Estimates for ideal, clean interfaces

Within ML-predicted r2SCAN+rVV10, copper(II) sulfide (0001) [P6_3/mmc] deposited on chromium aluminum carbide (0001) [P6_3/mmc] is found to have a W_sep of 4.2 J m-2. Within ML-predicted r2SCAN+rVV10, sodium yttrium sulfide (10-14) [R-3m] deposited on cobalt chromite (110) [Fd-3m] is found to have a W_sep of 1.3 J m-2. P63/mmc Ta2AlC(0001) on P63/mmc MoS2(0001) was studied in ML-predicted r2SCAN+rVV10 (remark: this method failed a lab check: work of separation), where its W_sep equals 2.4 J m-2. Pnma NiSi(001) on P4/nmm BaHBr(001) was studied in ML-predicted r2SCAN+rVV10 (remark: this method failed a lab check: work of separation), where its W_sep equals 0.4 J m-2. Within ML-predicted r2SCAN+rVV10, bismuth diselenide (100) [C2/m] deposited on copper gallium telluride (110) [I-42d] is found to have a W_sep of 0.7 J m-2. Within ML-predicted r2SCAN+rVV10, diiridium phosphide (111) [Fm-3m] deposited on Al5C3N (0001) [P6_3/mmc] (remark: this method failed a lab check: work of separation) is found to have a W_sep of 1.7 J m-2. Within ML-predicted r2SCAN+rVV10, zirconia (100) [Pca2_1] deposited on hafnium oxide (001) [P4_2/nmc] is found to have a W_sep of 2.6 J m-2. dimolybdenum nitride (001) [I4_1/amd] deposited on titanium cobalt antimonide (100) [F-43m] was studied in ML-predicted r2SCAN+rVV10 (remark: this method failed a lab check: work of separation), where its W_sep equals 2.9 J m-2. lithium (100) [Im-3m] deposited on cesium auride (110) [Pm-3m] was studied in ML-predicted r2SCAN+rVV10 (remark: this method failed a lab check: work of separation), where its W_sep equals 0.8 J m-2. Within ML-predicted r2SCAN+rVV10, trinickel diselenide (01-12) [R32] deposited on Si2CN4 (100) [Aea2] (remark: this method failed a lab check: work of separation) is found to have a W_sep of 0.5 J m-2. copper disulfide (100) [Pa-3] deposited on AgLaOS (102) [P4/nmm] was studied in ML-predicted r2SCAN+rVV10 (remark: this method failed a lab check: work of separation), where its W_sep equals 0.8 J m-2. P6/mmm ScB2(0001) on F-43m InSb(111)A was studied in ML-predicted r2SCAN+rVV10 (remark: this method failed a lab check: work of separation), where its W_sep equals 2.2 J m-2. LuIr2 (110) [Fd-3m] deposited on niobium phosphide (103) [I4_1md] was studied in ML-predicted r2SCAN+rVV10, where its W_sep equals 3.8 J m-2. Within ML-predicted r2SCAN+rVV10, zirconium monogermanide (001) [Pnma] deposited on niobium arsenide (001) [I4_1md] is found to have a W_sep of 3.5 J m-2. Within ML-predicted r2SCAN+rVV10, P63/mmc Ti2AlN(0001) on Pm-3m ScAl3(111) is found to have a W_sep of 4.4 J m-2. Ge2ON2 (110) [Cmc2_1] deposited on dicalcium silicate (010) [Pnma] was studied in ML-predicted r2SCAN+rVV10, where its W_sep equals 2.3 J m-2.